# A fitted model's guesses for known or invented materials (not simulated directly)

At the ML-RPBE level, the hexagonal Sc7B10S2(10-11) surface (P-6m2) shows a RPBE adsorption energy of OH of -2.09 eV.